Predictions of a model fitted to DFT for possibly hypothetical materials (not calculations).

[ML-r2SCAN+rVV10] melt-quenched amorphous Ge38Te32Si24Sb6 (remark: a learned potential made the glass): Young's modulus = 44 GPa
[ML-HSE06 with spin–orbit coupling] In0.875Ga0.125As0.8125P0.1875/CdS0.875Se0.125 on InP(001) (remark: this method failed a lab check): electron barrier from the first layer into the second = 0.1 eV
[an ML model of a dielectric-dependent hybrid with spin–orbit coupling] β-AlIn0.25Ga0.75O3/β-Al1.5Ga0.5O3 interface grown on β-Ga2O3(001) (remark: this method failed a lab check): hole barrier from the first layer into the second = 0.2 eV
[ML-HSE06] Ac2 Ca1 N4 Si1 in I-4, tetragonal: predicted band gap = 2.8 eV
[ML-PBEsol] A15 Mo3Ir(221) surface: work function = 4.4 eV
[ML-r2SCAN] Fe8 In1 Zr3(10-11) surface in R3m, rhombohedral: adsorption energy of H by r2SCAN = -0.9 eV
[ML-r2SCAN+rVV10] Cr2 Ge1 Mn1 S6 in R3, rhombohedral: plasma frequency = 0.7 eV
[ML-r2SCAN+rVV10] Mg5Te4O in P3m1, (01-11) surface, from the bulk band edges: ionization energy = 5.4 eV
[ML-r2SCAN+rVV10] Sc1 Se3 Y1 in Pnma, orthorhombic: hole mass = 0.5 m_e
[ML-r2SCAN] amorphous Co78B14Hf8 (remark: a learned potential made the glass; the modulus is about 15% above a fully relaxed glass's): Young's modulus = 164 GPa
[ML-r2SCAN+rVV10 with HSE06 band edges] LaOCl (001)/CuPd (110) interface: electron barrier = 2.0 eV
[ML-PBEsol] SiP2 (silicon diphosphide) in Pa-3, cubic, (100) surface: surface energy = 0.7 J/m²
[ML-r2SCAN] Hf15C19 in P4/mnc: bulk modulus = 239 GPa
[ML-r2SCAN+rVV10] Cu1 Hg2 In1 S4 in Pmn21, orthorhombic, neutral mercury vacancy defect (Vac_Hg), Hg-rich regime: formation energy = 1.3 eV
[ML-r2SCAN+rVV10] film of P6222 NbSi2 (10-11) on Pa-3 PdSb2 (110) (remark: this method failed a lab check): work of separation = 2.2 J/m²
[ML-r2SCAN+U] F5 Hf4 O7 in Cmce, orthorhombic: hole mass = 2.7 m_e
[ML-r2SCAN] Al2 Be1 N4 Sn2 in Pm-3, cubic: electronic permittivity = 7.8
[ML-r2SCAN] Ga5 Sm4 Y1 in Amm2, orthorhombic: shear modulus = 39 GPa
[ML-r2SCAN] Ge (111)–MgRh interface: interface energy = -0.2 J/m²
[ML-r2SCAN] P4 Pt12 Sb5 Se15 Sr4 in I4/m, tetragonal: predicted band gap = 0.0 eV
[ML-r2SCAN+U] Gd4 Mg1 Mn2 Ni1 O12 in P21/c, monoclinic: formation energy = -3.0 eV per atom
[ML-r2SCAN+rVV10] Bi1 Gd1 O6 Sb1 in Cmc21, orthorhombic: formation energy = -2.1 eV per atom
[ML-r2SCAN] Mg3 Mn2 Sn18 in Fd-3m, cubic: mean linear thermal expansion at 300 K = 17 ppm/K
[ML-r2SCAN] Ba1 S7 Y4 in Cm, monoclinic: electronic permittivity = 5.9
[ML-r2SCAN] Ag2 Be1 Ge1 O4 in R32, rhombohedral: hole mass = 4 m_e
[ML-HSE06 with spin–orbit coupling] Ge/InAs0.4375P0.5625 interface grown on Si0.75Ge0.25(001) (remark: this method failed a lab check): electron barrier from the first layer into the second = -0.4 eV
[ML-r2SCAN+rVV10] melt-quenched amorphous Fe37H36Si27 (1.552 g/cm3) (remark: a learned potential made the glass): Young's modulus = 85 GPa
[ML-HSE06] Cu4 S3 Sr1(130) surface in Cmcm, orthorhombic, from the bulk band edges: ionization energy = 4.4 eV
[ML-r2SCAN+rVV10] Mo (111) contact to single-layer antimonene: unrelaxed work of separation = 4.1 J/m²
[ML-r2SCAN] Nb3Pt/a-ZrO2 interface, with 4.5 O/nm² at the interface (remark: a learned potential made the glass): unrelaxed work of separation = 3.6 J/m²
[ML-r2SCAN] P4 S12 Th1 in I41/a, tetragonal, at a temperature of 300 K: isotopically pure lattice thermal conductivity = 0.7 W/(m K)
[an ML model of a dielectric-dependent hybrid with spin–orbit coupling] β-In0.25Ga1.75O3/β-Al1.5In0.5O3 interface grown on β-Al0.5Ga1.5O3(010) (remark: this method failed a lab check): hole barrier from the first layer into the second = 0.2 eV